{"compound": "InGa7Sb8", "space_group": "F-43m", "system": "V_In center, under the most favorable growth conditions for the defect", "method": "ML-r2SCAN with HSE06 band edges", "remark": "further charges may be stable", "energy of defect formation with the Fermi level at the gap centre [eV]": 1.86}
{"compound": "RbLi3RuO4", "space_group": "I4_1/a", "system": "Li_Ru center, under the most favorable growth conditions for the defect", "method": "ML-r2SCAN with HSE06 band edges", "remark": "further charges may be stable", "energy of defect formation with the Fermi level at the gap centre [eV]": 2.09}